Machine-learned estimates follow: all values approximate what the named method would give, and none is a calculation or measurement. Some random noise has been added.

The surrogate r²SCAN number for the relaxed film-substrate work of separation of WB(112) covered first with F at 1/3 monolayer coverage and then with Cr(110) (remark: not checked against measurements) is 1.87 J m⁻².
Our surrogate r²SCAN+rVV10 estimate of the relaxed separation work (lower of the values for leaving the impurity on the film or on the substrate) for the Ag(001)/Al-terminated Ti2AlN(0001) interface with 3.3e14 atoms/cm² of S (remark: this method has passed no lab check, and failed one on pairs that react) is 1.2 J m⁻².
Entry for Re(0001) deposited over a sheet density of 1.1e15 O atoms per cm² on rutile-structured TiO2(101) (remark: this method failed a lab check: a work of adhesion's change between two substrates): surrogate r²SCAN+rVV10 relaxed film-substrate work of separation = 0.5 J m⁻².
The relaxed separation energy per unit area obtained with surrogate r²SCAN+rVV10 for a layer of Cu(111) on a substrate of Ta3N5(011) with C at a dose of 1.8e14 cm^-2 sandwiched between them (remark: this method failed its lab check) is 1.4 J m⁻².
Within the surrogate r²SCAN approximation, the relaxed separation energy per unit area for the Tl(0001)/TiC(001) interface with 8.0 atoms of Cr per square nanometre (remark: not checked against measurements) takes the value 1.6 J m⁻².
The table lists the surrogate r²SCAN work of separation for an overlayer of Cu(001) on MgB2(10-11) with 8.7 atoms/nm² of C at the buried interface (remark: not checked against measurements) as 1.24 J m⁻².
Estimated work of separation after relaxation for the Pt(001)/ZrSiO4(100) stack with Cl at a dose of 1.1e15 cm^-2 between the layers (remark: not checked against measurements) (surrogate r²SCAN): 0.03 J m⁻².
Checked the surrogate r²SCAN+rVV10 relaxed separation energy per unit area for Rh(001) on 4H-structured SiC(10-10) with N at a coverage of 0.15 ML trapped beneath the film (remark: this method failed its lab check) and got 3.75 J m⁻².
